1. ordered CdSe0.5S0.5 (space group Pmc2_1): ML-r²SCAN shear modulus G 16 GPa
2. Pm-3m SmRh(100) on F-43m CuCl(110): ML-r2SCAN+rVV10 (remark: this method failed a lab check) ideal work of separation (W_sep) 2.3 J m-2
3. fcc copper, Ni at infinite dilution: ML-r²SCAN heat of solution with respect to the pure elemental solute 0.1 eV
4. Zr0.48Pb0.34B0.18O1.57 glass: ML-r2SCAN+rVV10 (remark: a learned potential made the glass) volumetric mass density 6.1 g cm⁻³
5. As19CoGaP3Si28 (space group C2/c): ML-r2SCANh static ε_r 11
6. Mn3VS6 (space group R-3), (11-20) surface: ML-r2SCAN+rVV10 work function φ 5.6 eV
7. (101)-oriented BeBr12Ni4Ta2 surface (space group P-1): ML-r2SCAN+rVV10 surface formation energy 0.1 J m-2
8. (130)-oriented BeCl4Mg surface (space group Cmcm): ML-r2SCAN+rVV10 ionization potential 8.0 eV
9. CaN3OSc3 (space group P1), terbium incorporated on the calcium sublattice: ML-r2SCAN with HSE06 band edges (remark: further charges may be stable; 4f levels left out) ε(+1/0) − E_v 1.7 eV
10. K(110) bonded to KBr(001): ML-r2SCAN+rVV10 with HSE06 band edges E_c − E_F at the interface 0.6 eV
11. Cd in Ni at 500 K: ML-r²SCAN GB segregation free energy -0.7 eV
12. (110)-oriented C10H14O2 surface (space group P2_1): ML-r2SCAN+rVV10 ionization potential 5.5 eV
13. amorphous Al0.5P0.5O1.22N0.52 on InGaAs2: ML-r2SCAN with hybrid band edges, after melting in r2SCAN (remark: this method failed a lab check) conduction band lineup (Al0.5P0.5O1.22N0.52 measured from InGaAs2) 4.0 eV
14. MoC (space group P-6m2), (11-22) surface: ML-BEEF-vdW, on RPBE's structures O adsorption energy (BEEF-vdW) -1.4 eV
15. In0.125Al0.875As0.1875Sb0.8125/InP heterojunction on InP(001): ML-HSE06 + spin-orbit coupling (remark: this method failed a lab check) valence band lineup (In0.125Al0.875As0.1875Sb0.8125 measured from InP) 0.9 eV
16. BaBiNO5 (space group I4/mmm): ML-r²SCAN predicted band-gap energy 2.2 eV
17. crystalline MoWC2 on an amorphous ZrO2 substrate: ML-r²SCAN (remark: a learned potential made the glass) unrelaxed work of adhesion 1.5 J m-2
18. Ti3Rh5 on ZnSe(001): ML-r2SCAN with HSE06 band edges (remark: this method failed a lab check) E_c − E_F at the interface 1.2 eV
19. Cu13Sc3 (space group Amm2): ML-r2SCAN, quasi-harmonic to first order average linear CTE at room temperature (r2SCAN) 15 10⁻⁶/K
20. Rh2Sb on c-BN(001): ML-r2SCAN with HSE06 band edges (remark: this method failed a lab check) E_c − E_F at the interface 3.7 eV
21. (001)-oriented strontium tungstate surface (space group P2/c), from the bulk band edges: ML-r²SCAN ionization potential 7.5 eV
22. Tl(0001) on BiOCl(001) (matlockite structure): ML-r2SCAN+rVV10 (remark: this method failed a lab check) separation work 0.3 J m-2
23. Ti0.63Si0.25Y0.12O1.94 glass: an ML model of a learned potential volumetric mass density 3.9 g cm⁻³
24. In0.3125Al0.3125Ga0.375As0.25P0.75/AlAs0.3125P0.6875 on GaP(110): ML-HSE06 + spin-orbit coupling (remark: this method failed a lab check) valence band lineup (In0.3125Al0.3125Ga0.375As0.25P0.75 measured from AlAs0.3125P0.6875) 0.5 eV